Estimated by a model fitted to DFT

We ran surrogate HSE06 on oxygen hopping between interstitial positions in zinc blende gallium(III) arsenide (space group F$\bar{4}$3m) (q = 0) and found that its migration barrier is 2.06 eV. When nitrogen hopping between interstitial positions in θ-aluminium oxide (space group C2/m) (q = +1) is calculated with ML-predicted r²SCAN, the migration barrier is 1.54 eV. When La migration by the vacancy mechanism in ZnO (space group P63mc) (wurtzite, on Zn's site, paired with a vacancy of Zn, charge -1) is calculated with ML-r²SCAN, the migration barrier is 1.59 eV. We ran ML-HSE06 on diffusion of the As$_{\mathrm{Si}}$-Vac$_{\mathrm{Si}}$ complex in 4H-silicon carbide (space group P6$_{3}$mc) (q = -1) and found that its migration barrier is 4.29 eV. When aluminum hopping between interstitial positions in zinc blende ZnTe (space group F$\bar{4}$3m) (q = +3) is calculated with ML-predicted r²SCAN, the migration barrier is 1.09 eV. We ran surrogate r²SCAN on P migration by the interstitial mechanism in GeO2 (space group P42/mnm) (rutile, charge -1) and found that its migration barrier is 1.6 eV. When W migration by the interstitial mechanism in Sc2O3 (space group Ia-3) (bixbyite, charge +6) is calculated with ML-estimated HSE06, the migration barrier is 2.41 eV. We ran surrogate r²SCAN on bromine hopping between interstitial positions in rutile titania (space group P4$_{2}$/mnm) (q = +3) and found that its migration barrier is 1.18 eV. When manganese hopping between interstitial positions in zinc blende boron arsenide (space group F$\bar{4}$3m) (q = 0) is calculated with surrogate r²SCAN, the migration barrier is 1.85 eV. When aluminum hopping between interstitial positions in zinc blende indium(III) phosphide (space group F$\bar{4}$3m) (q = +3) is calculated with estimated HSE06, the migration barrier is 1.51 eV. We ran estimated r²SCAN on carbon hopping between interstitial positions in tetragonal stannous oxide (space group P4/nmm) (q = +4) and found that its migration barrier is 1.2 eV. When I migration by the interstitial mechanism in Ga2O3 (space group C2/m) (β-phase, charge +1) is calculated with ML-r²SCAN, the migration barrier is 0.57 eV. When germanium hopping between interstitial positions in wurtzite aluminum nitride (space group P6$_{3}$mc) (q = +2) is calculated with ML-estimated r²SCAN, the migration barrier is 1.06 eV. We ran ML-r²SCAN on Te migration by the vacancy mechanism in MgO (space group Fm-3m) (rock-salt, on O's site, paired with a vacancy of O, charge +2) and found that its migration barrier is 3.24 eV. We ran surrogate r²SCAN on diffusion of the Ti$_{\mathrm{C}}$-Vac$_{\mathrm{C}}$ complex in diamond-cubic carbon (space group Fd$\bar{3}$m) (q = +1) and found that its migration barrier is 8.94 eV. When Ru migration by the interstitial mechanism in WSe2 (space group P63/mmc) (bulk 2H, charge +2) is calculated with surrogate r²SCAN, the migration barrier is 1.45 eV.